Machine-learning estimates, not calculations

* δ-Ni2Si(100)/hexagonal BaAg5(10-10): ML-predicted r2SCAN+rVV10 separation work 2.4 J/m^2
* hexagonal Pt2Ge(11-21)/fcc Al(111): ML-predicted r2SCAN+rVV10 separation work 3.4 J/m^2